Surrogate-model predictions

estimated r2SCAN+rVV10 gives CuZn(110) on Y2Si2O7(110) (thortveitite structure) (remark: this method failed a lab check: a work of adhesion's change between two substrates) an interfacial work of separation of 0.85 J/m².
estimated r2SCAN+rVV10 predicts that P4mm BaTiO3(100) on R-3m Sr2NBr(0001) has an interfacial work of separation of 0.35 J/m².
estimated r2SCAN+rVV10 gives monoclinic NbSe₃(101̄) deposited on hexagonal NiAs(101̄0) an interfacial work of separation of 0.4 J/m².
estimated r2SCAN+rVV10 predicts that cubic BaZrO₃(110) deposited on cubic InAs(110) has an interfacial work of separation of 1.1 J/m².
estimated r2SCAN+rVV10 predicts that trigonal ZrTe₂(0001) deposited on cubic Au(110) has an interfacial work of separation of 0.93 J/m².
estimated r2SCAN+rVV10 gives cubic ZnAl₂S₄(111) deposited on orthorhombic Ca₂GeO₄(101) an interfacial work of separation of 1.95 J/m².
estimated r2SCAN+rVV10 predicts that hexagonal PdTe(101̄0) deposited on hexagonal MoP(101̄1) has an interfacial work of separation of 1.98 J/m².
estimated r2SCAN+rVV10 gives hexagonal NbSe₂(0001) deposited on tetragonal MoO₂(001) an interfacial work of separation of 1.08 J/m².
estimated r2SCAN+rVV10 gives rhombohedral CsICl₂(101̄1) deposited on cubic BeSe(110) an interfacial work of separation of 0.35 J/m².
estimated r2SCAN+rVV10 predicts that cubic NbRh₃(100) deposited on tetragonal Ta₂B(001) has an interfacial work of separation of 5.41 J/m².
estimated r2SCAN+rVV10 predicts that hexagonal Co(0001) deposited on cubic YPtSb(100) (remark: this method failed a lab check: work of separation) has an interfacial work of separation of 2.02 J/m².
estimated r2SCAN+rVV10 gives cubic NdSe(100) deposited on trigonal BaMg₂Sb₂(0001) (remark: this method failed a lab check: work of separation) an interfacial work of separation of 0.84 J/m².
estimated r2SCAN+rVV10 predicts that hexagonal La(0001) deposited on orthorhombic Al₂TiO₅(011) (remark: this method failed a lab check: work of separation) has an interfacial work of separation of 1.29 J/m².
estimated r2SCAN+rVV10 gives a Rh(111)/MgF₂(110) (rutile structure) stack (remark: this method failed a lab check: a work of adhesion's change between two substrates) an interfacial work of separation of 0.6 J/m².
estimated r2SCAN+rVV10 gives hexagonal Ta₄AlC₃(0001) deposited on cubic Ni(111) an interfacial work of separation of 5.24 J/m².
estimated r2SCAN+rVV10 predicts that C2/c Y2SiO5(10-1) on P-6m2 InSe(0001) has an interfacial work of separation of 0.26 J/m².
estimated r2SCAN+rVV10 predicts that tetragonal In(101) deposited on tetragonal SrS₂(001) (remark: this method failed a lab check: work of separation) has an interfacial work of separation of 1.08 J/m².
estimated r2SCAN+rVV10 predicts that cubic Ni₃Si(110) deposited on cubic TiTc(110) has an interfacial work of separation of 4.89 J/m².
estimated r2SCAN+rVV10 gives InSe(0001) [P6₃/mmc] deposited on cubic AlP(111)B an interfacial work of separation of 0.21 J/m².
estimated r2SCAN+rVV10 gives orthorhombic ZnO₂H₂(001) deposited on hexagonal AlN(101̄0) an interfacial work of separation of 2.35 J/m².
estimated r2SCAN+rVV10 predicts that P63/mmc MnAs(10-10) on P4/nmm BaHBr(001) (remark: this method failed a lab check: work of separation) has an interfacial work of separation of 0.23 J/m².
estimated r2SCAN+rVV10 predicts that orthorhombic YGe(001) deposited on tetragonal Ba₂ZnN₂(101) (remark: this method failed a lab check: work of separation) has an interfacial work of separation of 1.05 J/m².
estimated r2SCAN+rVV10 gives Pm-3m PrHg(111) on P6422 TaSi2(0001) an interfacial work of separation of 2.46 J/m².
estimated r2SCAN+rVV10 gives P6/mmm YbSi2(11-20) on I4/mcm Ni2B(110) an interfacial work of separation of 4.05 J/m².
estimated r2SCAN+rVV10 gives Pm-3m Sr3SnO(100) on R-3 MgTiO3(10-14) (remark: this method failed a lab check: work of separation) an interfacial work of separation of 1.16 J/m².
estimated r2SCAN+rVV10 gives Fm-3m Co(100) on I4/mmm Ba2PbO4(112) (remark: this method failed a lab check: work of separation) an interfacial work of separation of 2.14 J/m².
estimated r2SCAN+rVV10 gives cubic TbZn(100) deposited on orthorhombic MoP₂(010) an interfacial work of separation of 3.25 J/m².
estimated r2SCAN+rVV10 predicts that hexagonal Cd(0001) deposited on orthorhombic NiSi(111) has an interfacial work of separation of 1.98 J/m².
estimated r2SCAN+rVV10 predicts that tetragonal TaMoN(001) deposited on orthorhombic TaNi₃(001) has an interfacial work of separation of 2.55 J/m².
estimated r2SCAN+rVV10 gives P63/mmc Zr2InN(0001) on Fm-3m CdF2(111) (remark: this method failed a lab check: work of separation) an interfacial work of separation of 2.61 J/m².
estimated r2SCAN+rVV10 predicts that cubic InP(110) deposited on trigonal Cs₂PtC₂(101̄0) has an interfacial work of separation of 0.34 J/m².
estimated r2SCAN+rVV10 gives P-6m2 WN(10-10) on F-43m InSb(100) (remark: this method failed a lab check: work of separation) an interfacial work of separation of 0.61 J/m².